Values estimated by a neural network for materials that may not exist (not first-principles results):

[ML-r2SCAN+rVV10] melt-quenched amorphous La0.38Hf0.27Al0.21Si0.14OxNy (N/(N+O) = 0.09) (remark: a learned potential made the glass): Young's modulus (Y) = 101 GPa
[ML-DFT-HSE06] H19C19BrO6 (R3m), (0001) slab, from the bulk band edges: valence band maximum below the vacuum level = 5.83 eV
[ML-DFT-r2SCAN] HfMnSi4 (hafnium manganese silicide) (C2/m): unscreened plasma frequency = 3.42 eV
[ML-DFT-r2SCAN] intermetallic YMn2Al5 (I4/mmm), (105) slab: work function = 3.95 eV
[ML-r2SCAN with HSE06 band edges] C2KN5O2 (P-1), La at the C position (LaC) (remark: further charges may be stable): (+/0) CTL above the VBM = 1.57 eV
[an ML model of the study of adsorption in HSE06 (starting from r2SCAN's structures)] ordered CoIn0.5Al0.5 (P4/mmm), (100) slab: HSE06 adsorption energy of OH = -0.80 eV
[ML-r2SCAN+rVV10] BiLiPb2Se3Te (Pmmm): estimated bandgap = 0.34 eV
[ML-DFT-r2SCAN] a-SiO2/a-HfO2 interface with Ce–Te oxide interlayer (cation ratio 50:50) (remark: a learned potential made the glass; this method failed a lab check; the HfO2 is largely crystalline): threshold voltage shift = -0.630 V
[ML-DFT-r2SCAN] Sm4Ti3SnO14 (samarium titanium tin oxide) (R-3m), (21-31) slab: surface energy γ = 1.29 J m⁻²
[ML-HSE06 + SOC] HgxCd1−xTe (x = 0.25)–HgxCd1−xTe (x = 0.5) heterointerface (substrate: CdTe(001)) (remark: this method failed a lab check): conduction band offset (second layer relative to the first layer) = -0.27 eV
[ML-DFT-r2SCAN] Sr3SnO4 (strontium tin oxide) (P21/m), (101) slab: valence band maximum below the vacuum level = 3.76 eV
[ML-DFT-r2SCAN] melt-quenched amorphous Ge0.64Mg0.36OxNy (N/(N+O) = 0.21) (remark: a learned potential made the glass): ΔE_form = -2.00 eV per atom
[ML-DFT-HSE06] pyrochlore O7Os2Y2: estimated bandgap = 1.23 eV
[ML-DFT-r2SCAN] Sr2W3O8 (strontium tungsten oxide) (P21/c), (102) slab: valence band maximum below the vacuum level = 3.67 eV
[ML-DFT-HSE06] melt-quenched amorphous Ge23S7Sb30Te40 (remark: a learned potential made the glass): estimated electronic gap not counting tail states = 1.26 eV
[ML-DFT-r2SCAN] intermetallic Mg2Zn5Ga3 (C2/m): formation energy = -0.03 eV per atom